Q: What does ML-r²SCAN with hybrid band edges give for a Nb₂Si₂O₉/GaN stack (remark: a learned potential made the glass; this method failed a lab check)?
A: The electron barrier is 1.37 eV.

Q: What does ML-r²SCAN with HSE06's shift give for non-crystalline Ge–Te–Se (38 at.% Ge, 47 at.% Te and 15 at.% Se) (remark: a learned potential made the glass; this method failed a lab check)?
A: The predicted Tauc gap is 0.56 eV.

Task: estimate the ML-DFT-r2SCAN result for Ba₆Ag₅Ge (Immm).
Answer: formation energy -0.29 eV per atom

Task: estimate the ML-r²SCAN+rVV10 with HSE06 band edges result for a film of cubic KZnF₃(100) on cubic CaS(100).
Answer: valence offset (film less substrate) -3.16 eV

Q: What does ML-r²SCAN+rVV10 give for CdSc₂Se₄ (I4̄)?
A: The mean lattice thermal conductivity with one isotope of each element at 300 K by the Boltzmann equation in r2SCAN is 2.28 W/(m K).

Task: estimate the ML-DFT-r2SCAN result for an amorphous SiO₂/HfO₂ gate stack with 3.6×10¹⁴ cations/cm² in its TmO_x dipole layer (remark: a learned potential made the glass; this method failed a lab check; the HfO2 is largely crystalline).
Answer: threshold shift -0.244 V

Q: What does ML-r²SCAN+rVV10 give for non-crystalline BiPbZnOx (Bi:Pb:Zn = 72:18:10) (remark: a learned potential made the glass)?
A: The Young's modulus is 36.0 GPa.

Q: What does ML-DFT-r2SCAN give for a-Co–Fe–B (57 at.% Co, 24 at.% Fe and 19 at.% B) (remark: a learned potential made the glass)?
A: The formation energy is 0.02 eV/atom.

Q: What does ML-r²SCAN+rVV10 give for the (100) CaCd₂Se₃ surface (Imm2)?
A: The ionization potential is 6.08 eV.

Task: estimate the ML-DFT-r2SCAN result for Sc8Sn (I4/mmm).
Answer: plasma frequency 2.01 eV

Task: estimate the ML-DFT-r2SCAN result for the (111) SmNbOs₂ surface (Fm3̄m).
Answer: work function 2.76 eV

Task: estimate the ML-DFT-r2SCAN result for Fr₂AsOF₅ (I4mm).
Answer: hole mass 6.6 m_e

Task: estimate the ML model of a dielectric-dependent hybrid with spin–orbit coupling result for the KTaₓNb₁₋ₓO₃ (x = 0.5)–SrₓPb₁₋ₓTiO₃ (x = 0.5) heterointerface on GdScO₃(001) (remark: this method failed a lab check).
Answer: electron barrier from the first layer into the second 0.31 eV

Q: What does ML-DFT-r2SCAN give for the Mg–Si exchange defect in Mg₂SiO₄ (Cmc2₁) (charge: 0)?
A: The energy to exchange two nearby atoms is 1.20 eV.

Q: What does ML-DFT-r2SCAN give for the (10-14) surface of Mn6S (R-3m)?
A: The work function is 3.76 eV.

Q: What does ML-RPBE give for the (10-14) surface of Y3Hf5N8 (R-3m)?
A: The adsorption energy of CO by RPBE is -0.86 eV.